1. PbSe(100) (Fm-3m) grown on ZnCO3(10-14) (R-3c): ML-r²SCAN+rVV10 with HSE06 band edges valence band offset (PbSe relative to ZnCO3) 3.45 eV
2. Ti3Pt on GaP(001): ML-r²SCAN interfacial energy per unit area (γ_int) -0.11 J/m^2
3. Na2Zn11S12 (P-4m2, no. 115): ML-r²SCAN electronic part of the relative permittivity (εel) 5.15
4. Nb3Bi/HfO2 interface: ML-r²SCAN (remark: a learned potential made the glass; this method failed a lab check) gate electrode EWF 3.97 eV
5. Ba6Ti5Mn3Ir9 (P4/mmm): ML-r²SCAN formation energy -0.53 eV/atom
6. Si0.625Ge0.375/Si0.78125Ge0.21875 on Si(001): ML-HSE06+SOC (remark: this method failed a lab check) valence band offset (Si0.625Ge0.375 relative to Si0.78125Ge0.21875) 0.17 eV
7. SrRuAgP(102) surface (P4/nmm, no. 129): ML-r²SCAN vacuum work function 3.43 eV
8. face-centered cubic platinum, oxygen dissolved at low concentration: ML-r²SCAN dissolution energy from the elemental solute 1.28 eV
9. melt-quenched amorphous Co86Hf4B10: ML-r²SCAN (remark: a learned potential made the glass) energy of formation ΔEf 0.04 eV/atom
10. glassy (La2O3)0.449(HfO2)0.275(ZrO2)0.275: ML-r²SCAN+rVV10 (remark: a learned potential made the glass) tensile modulus 97 GPa
11. CdCu2F6 (P21/c): ML-r²SCAN conduction-band effective mass 21.6 m_0
12. amorphous Ta0.64In0.26Nb0.1Ox: ML-r²SCAN+rVV10 (remark: a learned potential made the glass) tensile modulus 92 GPa
13. Y3Se4(0001) surface (R-3m, no. 166): ML-r²SCAN+D3 surface energy per unit area 0.05 J/m^2
14. RbZn2VMoO8 (I-42d, no. 122): ML-r²SCAN+U predicted bandgap energy 3.72 eV
15. Mn2MgSnS4(001) surface (I-42m, no. 121), from the bulk band edges: ML-HSE06 valence band maximum below the vacuum level 6.13 eV
16. barium bismuth tantalate(110) surface (Cmc21, no. 36): an ML model of the study of adsorption in HSE06+D4 (starting from r²SCAN's structures) H adsorption energy (HSE06+D4) 0.62 eV